A fitted model's guesses for possibly hypothetical materials (not calculations)

We ran ML-r2SCAN+U on a neutral Fe monovacancy (VFe) in CaFeScO₄ (space group P4/nmm, tetragonal) (Fe-rich conditions) and found that its defect formation energy is 6.24 eV. We ran ML-r2SCAN on a neutral Ni monovacancy (VNi) in NiPd₂Pt₂ (space group I4/mmm, tetragonal) (Ni-rich conditions) and found that its defect formation energy is 1.33 eV. When a neutral Co monovacancy (VCo) in Y₃ZrCo₈ (space group R3m, rhombohedral) (Co-rich conditions) is calculated with ML-r2SCAN, the defect formation energy is 1.12 eV. We ran ML-r2SCAN+rVV10 on a neutral Ba monovacancy (VBa) in Ba₂MnP₂ (space group C2/m, monoclinic) (Ba-rich conditions) and found that its defect formation energy is 3.24 eV. When a neutral Sb monovacancy (VSb) in Ce₂ZrSb₆Te₁₂Se₂ (space group C222₁, orthorhombic) (Sb-rich conditions) is calculated with ML-r2SCAN, the defect formation energy is 0.58 eV. We ran ML-r2SCAN on a neutral Sn monovacancy (VSn) in MgRh₄Sn (space group F4̄3m, cubic) (Sn-rich conditions) and found that its defect formation energy is 2.87 eV. We ran ML-r2SCAN on a neutral N monovacancy (VN) in Mg₄TiN₄ (space group Cmcm, orthorhombic) (N-rich conditions) and found that its defect formation energy is 3.85 eV. When a neutral La monovacancy (VLa) in La₂N (space group R3̄m, rhombohedral) (La-rich conditions) is calculated with ML-r2SCAN+rVV10, the defect formation energy is 2.10 eV. We ran ML-r2SCAN on a neutral O monovacancy (VO) in Y₂MgPdO₆ (space group P2₁/c, monoclinic) (O-rich conditions) and found that its defect formation energy is 3.15 eV. We ran ML-r2SCAN on a neutral N monovacancy (v_N) in V₁₂Ga₆Sn₂PdN₃ (space group P3̄m1, trigonal) (N-rich conditions) and found that its defect formation energy is 2.94 eV. When a neutral Te monovacancy (VTe) in GeTe₂ (germanium ditelluride) (space group I4̄2d, tetragonal) (Te-rich conditions) is calculated with ML-r2SCAN+rVV10, the defect formation energy is 0.97 eV. We ran ML-r2SCAN on a neutral Ag monovacancy (VAg) in LaAgTiO₄ (space group P4/nmm, tetragonal) (Ag-rich conditions) and found that its defect formation energy is 0.60 eV.